Machine-learning estimates, not calculations

{"formula": "ZnCr2O4 (100) (Fd-3m)/SrF2 (110) (Fm-3m) interface", "xc": "ML-estimated r²SCAN+rVV10", "ideal work of separation (W_sep) [J m-2]": 1.08}